Crystal & Symmetry & System & Functional & VBM depth below vacuum [eV] \\
\hline
PdSi$_{3}$P$_{4}$ (102) surface & I$\bar{4}$2m & from the bulk band edges & ML-r2SCAN & 5.3 \\
Al$_{3}$CrO$_{6}$ (0001) surface & P$\bar{3}$1c & from the bulk band edges & ML-r2SCAN+U & 6.1 \\
U$_{2}$Ti$_{4}$Nb$_{3}$Cu$_{3}$O$_{21}$ (010) surface & P$\bar{1}$ & from the bulk band edges & ML-HSE06 & 5.5 \\
NaCaAsO$_{4}$ (010) surface & Cmcm & from the bulk band edges & ML-HSE06 & 8.1 \\